Learned estimates of DFT results for possibly hypothetical materials.

[ML-r2SCAN] Ga6Ni3Te4Se8 in I4/m, (121) surface: valence band maximum below the vacuum level = 5.47 eV
[ML-r2SCAN] Mg3ZnGa12As4Au4 in P2_1/c: predicted E_gap = 0.00 eV
[ML-r2SCAN] Y11Sn10 in I4/mmm: formation energy per atom = -0.86 eV atom⁻¹
[ML-r2SCAN+rVV10] Sr8O5Te in I-4: intraband plasma frequency = 1.41 eV
[ML-HSE06] BiTeSe (001) surface in C2/m, from the bulk band edges: valence band maximum below the vacuum level = 4.92 eV
[ML-r2SCAN] AcPt2In4 in Pnma: intraband plasma frequency = 3.70 eV
[ML-r2SCAN] K6Ge2O7 in P2_1/c, at T = 300 K: κ_lat without phonon-isotope scattering = 0.90 W/(m K)
[ML-r2SCAN and PBEsol] YBiO4 in C2/c: ε_s = 20.8
[ML-RPBE] BeNi4As2 (211) surface in P4_2/mnm: E_ad of H using RPBE = -0.40 eV
[ML-r2SCAN+rVV10] amorphous Si73Mg24Fe3 oxide (remark: a learned potential made the glass): tensile modulus = 75 GPa
[ML-r2SCAN+U] NaMoO2 in P6_3mc (remark: without LO-TO splitting): maximum zone-center phonon frequency (no LO-TO splitting) = 601 cm-1
[ML-r2SCAN+rVV10] amorphous In42Sn33Fe25 oxide (remark: a learned potential made the glass): ΔE_form = -1.83 eV atom⁻¹
[ML-r2SCAN] Sr3Si2As4 in C2/c, Sr–Si antisite pair, charge: 0: swap energy ΔE_swap for two nearby atoms = 3.64 eV
[ML-r2SCAN] Cs21RbAg21SnBi15 in C2/c: conduction-band effective mass = 0.58 mₑ
[ML-r2SCAN+rVV10 with HSE06 band edges] Pt (100)/monolayer arsenene junction (remark: this method failed a lab check): Φ_Bn = 0.92 eV
[ML-r2SCAN] Sc2Au in P6_3/mmc: average linear thermal expansion coefficient at 300 K = 11.2 ×10⁻⁶ K⁻¹
[ML-r2SCAN+rVV10] Sr3V2O8 (0001) (R-3m) on a ZrO2 (110) (Pca2_1) substrate, fit 3 (remark: this method failed a lab check): work per unit area to separate the interface into two free surfaces = 1.65 J m-2
[an ML model of the study of adsorption in HSE06+D4 (starting from r2SCAN's structures)] LaScP2 (0001) surface in R-3m: ΔE_ads of H (HSE06-D4) = -0.24 eV
[an ML model of the study of adsorption in HSE06 (starting from r2SCAN+rVV10's structures)] LiB5O7(OH)2 (11-1) surface in P2_1/c: HSE06 adsorption energy of S = 1.24 eV
[ML-r2SCAN+rVV10] NbAs2 (20-1) (C2/m) on a NaHF2 (11-20) (R-3m) substrate, fit 3 (remark: this method failed a lab check): work per unit area to separate the interface into two free surfaces = 0.29 J m-2
[ML-r2SCAN with HSE06 band edges] TiMo(PO4)3 in Cc, F-on-O substitution (remark: further charges may be stable): (1+/0) thermodynamic transition level above the valence band edge = 1.74 eV
[ML-r2SCAN+rVV10] La4AlBi4 in P4_2/nmc: predicted E_gap = 0.00 eV
[ML-r2SCAN] SrSi7N10 in Pc: electronic dielectric constant = 3.97
[an ML model of a dielectric-dependent hybrid + SOC] junction between β-(Al0.75Ga0.25)2O3 and β-AlGaO3 on a (−201) β-Ga2O3 substrate (remark: this method failed a lab check): conduction band lineup (β-AlGaO3 measured from β-Al1.5Ga0.5O3) = -0.38 eV